formula & symmetry & theory & remark & estimated onset above band gap [eV] \\
\hline
SrNb$_{2}$O$_{6}$ (strontium metaniobate) & C2/c & ML-r²SCAN shifted to the HSE06 gap & - & 0.199 \\
InNaBr$_{4}$ & I4$_{1}$/a & ML-r²SCAN+rVV10 shifted to the HSE06 gap & - & 0.025 \\
TbOI & P4/nmm & ML-r²SCAN+rVV10 shifted to the HSE06 gap & 4f levels left out & 0.478 \\
BiTlKF$_{6}$ & Cmmm & ML-r²SCAN shifted to the HSE06 gap & - & 0.281 \\
Ge$_{15}$H$_{12}$BrNO & P2$_{1}$ & ML-r²SCAN+rVV10 shifted to the HSE06 gap & - & 0.114 \\
MgSb$_{4}$O$_{6}$Cl$_{2}$ & P2$_{1}$2$_{1}$2$_{1}$ & ML-r²SCAN+U shifted to the HSE06 gap & - & 0.133 \\
Hg$_{5}$Ga$_{4}$Cr$_{6}$O$_{20}$ & P2$_{1}$/m & ML-r²SCAN+U shifted to the HSE06 gap & - & 0.723 \\
FrNa7Be3PbF18 & P-1 & ML-r²SCAN shifted to the HSE06 gap & - & 0.175 \\
CsKSnI4Cl2 & P-1 & ML-r²SCAN+rVV10 shifted to the HSE06 gap & - & 0.338 \\
Rb$_{2}$CsBr$_{3}$ & P-1 & ML-r²SCAN+rVV10 shifted to the HSE06 gap & - & 0.050 \\
PaNa$_{2}$SI$_{5}$ & I4mm & ML-r²SCAN shifted to the HSE06 gap+SOC & - & 0.177 \\
Pb$_{3}$Li$_{14}$Rb$_{2}$S$_{14}$ & Immm & ML-r²SCAN shifted to the HSE06 gap & - & 0.194 \\